Approximate values from a learned model for real and hypothetical materials:

Y6MoO12 (R-3), Y and Mo on each other's sites, charge: 0 by ML-DFT-r2SCAN -> E_f (close antisite pair) 1.4 eV
Ni12Al11Si (C2), Ni and Al on each other's sites, charge: 0 by ML-DFT-r2SCAN -> E_f (close antisite pair) 1.7 eV
Sc₂Zr₂O₇ (C2/m), paired Sc-on-Zr and Zr-on-Sc antisites, charge: 0 by ML-DFT-r2SCAN -> E_f (close antisite pair) 0.7 eV
YBiO2Se (P21/m), Y and Bi on each other's sites, charge: 0 by ML-DFT-r2SCAN -> E_f (close antisite pair) 0.7 eV
Pr₃Zn₁₀Cu₆Ni₂Ag₄ (Imm2), paired Cu-on-Zn and Zn-on-Cu antisites, charge: 0 by ML-DFT-r2SCAN -> E_f (close antisite pair) -0.1 eV
Pd₄C (R3̄m), paired Pd-on-C and C-on-Pd antisites, charge: 0 by ML-DFT-r2SCAN -> E_f (close antisite pair) 2.7 eV
Rh₂NbSn (I4/mmm), paired Sn-on-Nb and Nb-on-Sn antisites, charge: 0 by ML-DFT-r2SCAN -> E_f (close antisite pair) 1.1 eV
Ca₃Al (Pmmn), paired Al-on-Ca and Ca-on-Al antisites, charge: 0 by ML-DFT-r2SCAN -> E_f (close antisite pair) 1.6 eV
SmLa7Te12 (C2/m), Sm and La on each other's sites, charge: 0 by ML-r²SCAN+rVV10 -> E_f (close antisite pair) -0.1 eV
NaRhO₂ (R3̄m), paired Na-on-Rh and Rh-on-Na antisites, charge: 0 by ML-DFT-r2SCAN -> E_f (close antisite pair) 2.8 eV
Sn₃Te₄ (P6₃/m), paired Sn-on-Te and Te-on-Sn antisites, charge: 0 by ML-r²SCAN+rVV10 -> E_f (close antisite pair) 1.4 eV
CoO (P6₃mc), paired Co-on-O and O-on-Co antisites, charge: 0 by ML-r²SCAN+U -> E_f (close antisite pair) 11.8 eV